Values estimated by a neural network (not first-principles results):

- La$_{2}$(Br$_{2}$O$_{6}$)(BrO$_{3}$)$_{4}$ in P2$_{1}$/c: ML-DFT-r2SCAN splitting between the lowest and second-lowest conduction bands 0.00 eV
- Ti$_{4}$ScGa in P4/mcc: ML-DFT-r2SCAN ε$_{2}$^inter(1.25 eV) 31.0
- V$_{3}$Ni$_{4}$Ge$_{4}$ in Immm: ML-DFT-r2SCAN solar absorptance of an opaque sample 46.2 %
- interface between Au(001) and CaMoO$_{4}$(001) (scheelite type): ML-r2SCAN+rVV10 (remark: this method failed a lab check) θ$_{c}$ 130 °